a-W65B32P3 by ML-r²SCAN (remark: a learned potential made the glass; the modulus is about 15% above a fully relaxed glass's) → Young's modulus 285 GPa
amorphous Si53N35C12 at 2.551 g/cm³ by ML-r2SCAN+rVV10 (remark: a learned potential made the glass) → Young's modulus 190 GPa
amorphous Bi56Nb33Ti11 oxide by ML-r2SCAN+rVV10 (remark: a learned potential made the glass) → Young's modulus 60 GPa
melt-quenched amorphous 95.3WO3·4.7B2O3 by ML-r2SCAN+rVV10 (remark: a learned potential made the glass) → Young's modulus 38.5 GPa
melt-quenched amorphous 33.8Al2O3·20La2O3·33.8SiO2·12.3ZrO2 by ML-r2SCAN+rVV10 (remark: a learned potential made the glass) → Young's modulus 97 GPa
amorphous Y34La34Mg19Sc13 oxide by ML-r2SCAN+rVV10 (remark: a learned potential made the glass) → Young's modulus 100 GPa
a-Co81Zr13Hf6 by ML-r²SCAN (remark: a learned potential made the glass; the modulus is about 15% above a fully relaxed glass's) → Young's modulus 139 GPa
melt-quenched amorphous 43HfO2·38ZrO2·19MgO by ML-r2SCAN+rVV10 (remark: a learned potential made the glass) → Young's modulus 142 GPa
amorphous Zr65Sn19Ga8Co8 oxide by ML-r2SCAN+rVV10 (remark: a learned potential made the glass) → Young's modulus 131 GPa
amorphous Zn60Si29Ga11 oxide by ML-r2SCAN+rVV10 (remark: a learned potential made the glass) → Young's modulus 83 GPa
amorphous Hf48Al42La10 oxide by ML-r2SCAN+rVV10 (remark: a learned potential made the glass) → Young's modulus 139 GPa
melt-quenched amorphous 70.3TiO2·19.8MgO·9.9Bi2O3 by ML-r2SCAN+rVV10 (remark: a learned potential made the glass) → Young's modulus 106 GPa